- Rb2RhF6 (P-3m1): ML-HSE06 hybrid DFT estimated bandgap energy 2.2 eV
- amorphous Ge28Si24Ca48: ML-r²SCAN+rVV10 (remark: a learned potential made the glass) formation energy E_f -0.4 eV atom⁻¹
- Pt5TlP (P4/mmm): ML-r2SCAN meta-GGA ρ(300 K) 20 micro-ohm cm
- (210)-oriented CsCuTiNbO6 surface (F-43m): ML-r2SCAN meta-GGA surface energy γ 0.7 J/m^2
- (0001)-oriented NiPd6Bi4Sb4 surface (P3m1): ML-r2SCAN meta-GGA surface energy γ 0.5 J/m^2
- LuPPbO4 (Pmm2): ML-r2SCAN meta-GGA low-frequency dielectric constant 21
- PtVO4 (Cmc2_1): ML-HSE06 hybrid DFT estimated bandgap energy 2.1 eV
- iodine in molybdenum at 550 K: ML-r2SCAN meta-GGA GB segregation free energy -1.8 eV
- cubic gallium phosphide (110)/monoclinic strontium metaniobate (010): ML-r²SCAN+rVV10 (remark: this method failed a lab check) work of interfacial separation 0.7 J/m^2
- Nb2V2Pt3 (C2/m), (111) surface: ML-r2SCAN meta-GGA E_vac − EF 4.1 eV
- a-Ta0.69Zr0.24La0.07O2.31: ML-r²SCAN with HSE06's shift (remark: a learned potential made the glass; this method failed a lab check) estimated Eg (Tauc) 4.8 eV
- KBa3Ce3PaAs8 (R-3m), (10-17) surface, from the bulk band edges: ML-r2SCAN meta-GGA ionisation energy 3.8 eV